Surrogate-model predictions

Formula; Symmetry; System; Theory; Remark; Result
C; Fd-3m; B on C's site next to interstitial Be; estimated HSE06; shallow levels aren't counted; 0/-1 charge-state transition energy above the VBM 4.83 eV
Ge; -; Mg_Ge with a neighbouring V_Ge in the +2 charge state, diamond-cubic; ML-HSE06; -; hopping barrier for long-range diffusion 1.19 eV
β-Ga2O3; C2/m; single Fe atom replacing Ga immediately neighbouring substitutional Si on the Ga site; estimated HSE06; -; energy gain upon Fe_Ga(0) + Si_Ga(+1) → Fe_Ga–Si_Ga(+1) 0.02 eV
MgO; Fm-3m; nearest-neighbor pair of Nb on the Mg site and B replacing a Mg atom; surrogate HSE06; -; binding energy for E_F pinned at the valence band's top -0.15 eV